Estimated by a model fitted to DFT

When β-PbF₂ (110) covered by tetragonal MgF₂ (110) is calculated with surrogate r²SCAN+rVV10, the work of separation W_sep is 0.52 J/m^2. We ran surrogate r²SCAN+rVV10 on fcc Th (111) covered by trigonal NiTe₂ (0001) and found that its work of separation W_sep is 2.03 J/m^2. When tetragonal BiOI (001) covered by hexagonal Pt₂Si₃ (101̄0) is calculated with surrogate r²SCAN+rVV10 (remark: this method failed a lab check: work of separation), the work of separation W_sep is 0.35 J/m^2. We ran surrogate r²SCAN+rVV10 on F-43m TiPtSn(110) on Pnma LaCrO3(100) and found that its work of separation W_sep is 2.34 J/m^2. We ran surrogate r²SCAN+rVV10 on monoclinic LaNbO₄ (110) covered by tetragonal SnO₂ (110) and found that its work of separation W_sep is 0.84 J/m^2. When rhombohedral Ni₃Se₂ (101̄1) covered by cubic Ca (100) is calculated with surrogate r²SCAN+rVV10, the work of separation W_sep is 1.95 J/m^2. We ran surrogate r²SCAN+rVV10 on monoclinic AlNbO₄ (001) covered by hexagonal ZnS (101̄0) [4H polytype] and found that its work of separation W_sep is 0.52 J/m^2. We ran surrogate r²SCAN+rVV10 on hexagonal Zn (0001) covered by cubic YPd₃ (100) and found that its work of separation W_sep is 3.02 J/m^2. We ran surrogate r²SCAN+rVV10 on hexagonal Na₃As (0001) covered by orthorhombic PdSi (101) (remark: this method failed a lab check: work of separation) and found that its work of separation W_sep is 1.02 J/m^2. When cubic LaNi₂ (111) covered by β-Ta₂N (0001) is calculated with surrogate r²SCAN+rVV10, the work of separation W_sep is 3.3 J/m^2. We ran surrogate r²SCAN+rVV10 on C15 MgCu₂ (100) covered by trigonal Co₂AlSi₂ (0001) and found that its work of separation W_sep is 2.69 J/m^2. When hexagonal LaSeF (101̄0) covered by tetragonal TiAlN₂ (001) [rock salt (100)] is calculated with surrogate r²SCAN+rVV10 (remark: this method failed a lab check: work of separation), the work of separation W_sep is 0.98 J/m^2. We ran surrogate r²SCAN+rVV10 on orthorhombic InPO₄ (010) covered by tetragonal TiGa₃ (112) (remark: this method failed a lab check: work of separation) and found that its work of separation W_sep is 1.28 J/m^2. When trigonal Ho₂O₂Se (0001) covered by hexagonal SrPd₅ (101̄0) is calculated with surrogate r²SCAN+rVV10 (remark: this method failed a lab check: work of separation), the work of separation W_sep is 1.28 J/m^2. When rhombohedral GeSb₂Te₄ (0001) covered by cubic RuAl (111) is calculated with surrogate r²SCAN+rVV10 (remark: this method failed a lab check: work of separation), the work of separation W_sep is 2.72 J/m^2. When P-3m1 HfTe2(0001) on P63/mcm Nb5N6(0001) is calculated with surrogate r²SCAN+rVV10, the work of separation W_sep is 1.48 J/m^2.